{"compound": "Ge₁₀H₁₀F₂As₆O₆", "space_group": "P2₁/c", "method": "ML-r2SCAN+rVV10", "mh [m_0]": 1.12}
{"compound": "SnIn₄ON₂", "space_group": "P-6m2", "method": "ML-DFT-r2SCAN", "modulus of rigidity (G) [GPa]": 27.5}
{"compound": "Bi2TeO2", "space_group": "R3m", "method": "ML-r2SCAN and r2SCAN+rVV10", "high-frequency dielectric constant": 13.2}
{"compound": "TiAgTe₂", "space_group": "Pmna", "method": "ML-r2SCAN+rVV10", "bulk elastic modulus [GPa]": 55}